Estimates from a network trained on simulations (not first-principles results)

crystal & symmetry & functional & remark & highest-frequency Γ mode without LO–TO splitting [cm^-1] \\
\hline
C13H8ClNO3 & P-1 & ML-r2SCAN+rVV10 & without LO-TO splitting & 3103 \\
NiAs$_{2}$ & I4/mcm, No. 140 & ML-r2SCAN & without LO-TO splitting & 279 \\
CaThO3 & R3c & ML-r2SCAN & without LO-TO splitting & 613 \\
MoSr$_{2}$O$_{5}$ & C2/m, No. 12 & ML-r2SCAN+U & without LO-TO splitting & 922 \\
NdK$_{3}$Si$_{2}$O$_{7}$ & P6$_{3}$/mcm, No. 193 & ML-r2SCAN & without LO-TO splitting & 1077 \\
Cu3GeNb3O11 & C2 & ML-r2SCAN+U & without LO-TO splitting & 857 \\
Po$_{2}$O$_{5}$ & P2$_{1}$/c, No. 14 & ML-r2SCAN+D4 & without LO-TO splitting & 732 \\
Ga4Sn4Se3S9 & P21/c & ML-r2SCAN+rVV10 & without LO-TO splitting & 384 \\
SnO & P63mc & ML-r2SCAN & without LO-TO splitting & 504 \\
Cu$_{10}$Sr$_{4}$Ge$_{2}$O$_{13}$ & P$\bar{1}$, No. 2 & ML-r2SCAN+U & without LO-TO splitting & 777 \\
Fe$_{2}$CdMg$_{6}$Lu$_{4}$O$_{16}$ & I222, No. 23 & ML-r2SCAN0 & without LO-TO splitting & 672 \\
AlInCu$_{2}$Se$_{2}$S$_{2}$ & C2, No. 5 & ML-r2SCAN & without LO-TO splitting & 407 \\
ErSeF & Pnma, No. 62 & ML-r2SCAN & without LO-TO splitting & 397 \\
Be$_{3}$ZnTe$_{4}$ & I$\bar{4}$2m, No. 121 & ML-r2SCAN+rVV10 & without LO-TO splitting & 507 \\
HfCaP$_{2}$O$_{8}$ & C2/c, No. 15 & ML-HSE06 & without LO-TO splitting & 1218 \\
V$_{3}$YCaGeB$_{4}$ & Pc, No. 7 & ML-r2SCAN & without LO-TO splitting & 734 \\